Rough figures, taken from calculations and perturbed at random.

[approximate HSE] The pairing energy (La_Zr⁺ + Y_Hf⁰ → (La_Zr–Y_Hf)⁺, isolated defects minus complex) for La on Zr's site next to Y on Hf's site in HfZrO4 (Pc, an ordered alloy) (remark: the host may rearrange around La_Zr–Y_Hf(+1); the host may rearrange around La_Zr(+1)) is 1.2 eV.
Entry for Sr on Hf's site next to Ta on Hf's site in HfZrO4 (Pc, an ordered alloy) (remark: the host may rearrange around Sr_Hf–Ta_Hf(+2); the host may rearrange around Sr_Hf(+1)): approximate r²SCAN pairing energy (Sr_Hf⁺ + Ta_Hf⁺ → (Sr_Hf–Ta_Hf)²⁺, isolated defects minus complex) = about 0.4 eV.
This section concerns the F–H complex (F_O–H_i) in ferroelectric orthorhombic HfO2, whose pairing energy (F_O⁻ + H_i⁻ → (F_O–H_i)²⁻, isolated defects minus complex) in approximate PBE0 is about 0.92 eV.
What does approximate HSE give for the pairing energy (Fermi level at the host's own trapped hole's level, isolated defects minus complex) of the Sn–Sr complex (Sn_Hf–Sr_Hf) in monoclinic HfO2 (P21/c, No. 14) (remark: the host may rearrange around Sn_Hf–Sr_Hf(+1); a lower state of Sn_Hf–Sr_Hf(+1) may be missing; the host may rearrange around Sr_Hf(+2))? 0.07 eV.
Approximate HSE | Au on Si's site next to interstitial Mn in diamond cubic Si (Fd-3m) | pairing energy (Au_Si⁻ + Mn_i⁺ → (Au_Si–Mn_i)⁰, isolated defects minus complex) | about 1.49 eV
Approximate HSE pairing energy (In_Si⁻ + Li_i⁺ → (In_Si–Li_i)⁰, isolated defects minus complex) for the In–Li complex (In_Si–Li_i) in c-Si: about 0.86 eV.
For the Al–Ga complex (Al_Si–Ga_Si) in alpha-quartz SiO2, approximate HSE gives the pairing energy (Al_Si⁻ + Ga_Si⁻ → (Al_Si–Ga_Si)²⁻, isolated defects minus complex) as -1.37 eV.
